Surrogate-model predictions

compound	case	method	pairing energy (> 0 is attractive) for (Nb<sub>Hf</sub>–Re<sub>Hf</sub>)<sup>-</sup> formed from Nb<sub>Hf</sub><sup>-</sup> + Re<sub>Hf</sub><sup>0</sup> [eV]
m-HfO<sub>2</sub>	Re<sub>Hf</sub>–Nb<sub>Hf</sub>	surrogate hybrid DFT (HSE06)	0.16